Estimated by a model fitted to DFT

- orthorhombic V2MoO8 (010) grown on hexagonal BaAgP (11-20): ML-estimated r2SCAN+rVV10 work of separation 1.46 J/m²